## Cr4SiSe8 (space group R-3m)
ML-HSE06 hybrid DFT results
estimated energy band gap: 0.00 eV

## amorphous Bi0.32La0.3Y0.22Si0.16Ox
ML-r²SCAN+rVV10 results
remark: a learned potential made the glass
Young's modulus: 67 GPa

## MoO3(100) (Pnma) with a PrNbO4(22-1) (C2/c) overlayer
ML-r²SCAN+rVV10 results
remark: this method failed a lab check
work per unit area to separate the interface into two free surfaces: 0.52 J m⁻²

## YB2 on c-BN(110)
ML-r2SCAN meta-GGA results
areal energy density of the interface: 3.64 J m⁻²

## amorphous Ta0.52Al0.33Si0.15Ox
an ML model of a learned potential results
density: 5.12 g/cm3

## NaAc2SbO6 (space group P2_1/c), (100) face
ML-r2SCAN meta-GGA results
γ_surf: 1.10 J m⁻²

## Ti7Ga3NiC6 (space group Fm-3m)
ML-r2SCAN meta-GGA results
estimated energy band gap: 0.00 eV

## BaSrV4Zr2 (space group P-6m2)
ML-r2SCAN meta-GGA results
bare plasma frequency ω_pl: 2.33 eV

## CdAg4Ge2Te8Se (space group P-1), (001) face
ML-RPBE results
energy of hydrogen adsorption with the revised Perdew–Burke–Ernzerhof (RPBE) functional: 0.32 eV

## SrCaAgAu (space group F-43m)
ML-r2SCAN meta-GGA results
shear modulus G: 17.0 GPa

## Fe(110) on top of SnO2(101)
ML-r²SCAN+rVV10 with HSE06 band edges results
n-type Schottky barrier: -0.20 eV

## P21/m HfSe3(10-1) on Amm2 BaTiO3(010)
ML-r²SCAN+rVV10 with HSE06 band edges results
band offset VBM(HfSe3) − VBM(BaTiO3): 2.93 eV

## Mg2CaSe3 (space group Cc), (010) face
an ML model of the study of adsorption in HSE06 (starting from r²SCAN's structures) results
ΔE_H* (HSE06): 1.79 eV

## ZnTe/Al0.9375Ga0.0625As0.5Sb0.5 (substrate: ZnTe(001))
ML-HSE06 + spin-orbit coupling results
remark: this method failed a lab check
band offset VBM(ZnTe) − VBM(Al0.9375Ga0.0625As0.5Sb0.5): -0.16 eV

## P21/c ZnAs2(100) on Pm-3n Mo3Ga(110)
ML-r²SCAN+rVV10 results
remark: this method failed a lab check
work per unit area to separate the interface into two free surfaces: 3.17 J m⁻²

## C2H2BNF4 (space group P3m1)
ML-r²SCAN+rVV10 results
average electron effective mass: 5.9 m0